Properties predicted by machine learning for possibly hypothetical materials:

Within ML-r2SCAN with HSE06 band edges, a selenium vacancy defect in CdAl₂SeS₃ (P1) (defect formation energy minimized over growth conditions) (remark: further charges may be stable) is found to have a formation energy with Fermi level in mid gap of 1.93 eV. The hydrogen interstitial in CuBSe₂ (Pna2₁) was studied in an ML model of the study of a defect (r2SCAN+rVV10, against HSE06's band edges) (remark: further charges may be stable), where its defect's formation energy in mid-gap, under the growth that favours it equals 0.98 eV. A tellurium vacancy defect in Ba₄Ca₂TeRhO₁₄ (R3m) (defect formation energy minimized over growth conditions) was studied in ML-r2SCAN with HSE06 band edges (remark: further charges may be stable), where its formation energy with Fermi level in mid gap equals 5.27 eV. A phosphorus-on-selenium substitution in Cd₃BeSe₄ (P-43m) (defect formation energy minimized over growth conditions) was studied in ML-r2SCAN+rVV10 with HSE06 band edges (remark: further charges may be stable), where its formation energy with Fermi level in mid gap equals 0.92 eV. Within ML-r2SCAN+rVV10 with HSE06 band edges, a manganese-on-strontium substitution in SrAu₂S₂ (I4₁/amd) (defect formation energy minimized over growth conditions) (remark: further charges may be stable) is found to have a formation energy with Fermi level in mid gap of 1.19 eV. A bromine-on-oxygen substitution in TlAsO₂ (Ama2) (defect formation energy minimized over growth conditions) was studied in ML-r2SCAN with HSE06 band edges (remark: further charges may be stable), where its formation energy with Fermi level in mid gap equals 1.56 eV. A selenium-on-sulfur substitution in Mn₂Sc₂S₅ (P2/c) (defect formation energy minimized over growth conditions) was studied in ML-r2SCAN+rVV10 with HSE06 band edges (remark: further charges may be stable), where its formation energy with Fermi level in mid gap equals 0.20 eV. The arsenic self-interstitial in La₈Y₄Bi₃AsO₂₈ (Pm) (defect formation energy minimized over growth conditions) was studied in ML-r2SCAN with HSE06 band edges (remark: further charges may be stable), where its formation energy with Fermi level in mid gap equals 3.88 eV. Within ML-r2SCAN with HSE06 band edges, a chlorine-on-oxygen substitution in MgSeO₃ (Pnma) (defect formation energy minimized over growth conditions) (remark: further charges may be stable) is found to have a formation energy with Fermi level in mid gap of 3.33 eV. Within ML-r2SCAN+rVV10 with HSE06 band edges, a silver-on-copper substitution in La₂CuGaSe₅ (Cmc2₁) (defect formation energy minimized over growth conditions) (remark: further charges may be stable) is found to have a formation energy with Fermi level in mid gap of 0.12 eV. Sc vacancy in Nd3ScO6 (Cmc21) (in the growth that favours it most) was studied in ML-r2SCAN with HSE06 band edges (remark: further charges may be stable), where its formation energy with Fermi level in mid gap equals 1.43 eV. Within an ML model of the study of a defect (r2SCAN+rVV10, against HSE06's band edges, with one trapped carrier's self-interaction removed), a molybdenum vacancy defect in MoSi₈As₇S₈ (P-1) (remark: further charges may be stable) is found to have a defect's formation energy in mid-gap, under the growth that favours it of 2.25 eV.